Ta (space group Im-3m), dilute Se solute; ML-r²SCAN; enthalpy of solution from the pure element 0.08 eV
Cu (space group #194), dilute W impurity; ML-r²SCAN; enthalpy of solution from the pure element 2.50 eV